These calculated values have been blurred a little, so none is exact

BN (F-43m), vacancy-mediated Mg diffusion, zinc-blende, on B's site, paired with a vacancy of B, charge -4 | approximate r2SCAN (remark: The guest and the vacancy have formal charges of one sign, so they may repel, and be kept together only by the definition) | migration barrier (in all three dimensions): 3.21 eV
monoclinic HfO2, Si on Hf's site next to interstitial F | approximate HSE06 (remark: Si_Hf–F_i can rearrange into a lower defect; F_i can rearrange into a lower defect) | energy lowering upon pairing, Si_Hf(0) + F_i(-1) → Si_Hf–F_i(-1): 1.41 eV
4H-SiC, nearest-neighbour pair of Ga on the Si sublattice and the F interstitial | approximate HSE06 | binding energy (Fermi level at the valence band's top): 0.4 eV
α-Al2O3, Hf on the Al sublattice in the first coordination shell of the Si_Al substitutional defect | approximate HSE06 (remark: Hf_Al–Si_Al(-4) can rearrange into a lower defect; some electrons of Hf_Al–Si_Al(-4) may be the host's own) | (-2/-4) level measured from the valence band maximum: 8.19 eV
diamond cubic Si (Fd-3m), single S atom replacing Si immediately neighbouring Sb occupying one Si site | approximate HSE06 | distance of the +1/0 level below the conduction band: 0.04 eV
wurtzite AlN, calcium in place of one aluminum atom next to a Ca_Al substitution | approximate HSE06 | thermodynamic +1/0 level above the valence band: 0.8 eV
HfZrO4 (Pc), F at a site normally held by O with La substituting for Zr as its nearest neighbour, an ordered alloy | approximate HSE06 (remark: F_O–La_Zr(-2) has rearranged away from the named sites; the host may rearrange around F_O–La_Zr(-2)) | pair binding energy at total charge -2: 0.44 eV
α-GaN, nearest-neighbor pair of a F_i interstitial and scandium substituting for gallium | approximate HSE06 (remark: Sc_Ga–F_i(+1) can rearrange into a lower defect; Sc_Ga–F_i can rearrange into a lower defect; the host may rearrange around Sc_Ga–F_i(+1); F_i can rearrange into a lower defect) | binding energy (positive if they attract) (Fermi level at the valence band's top): 0.83 eV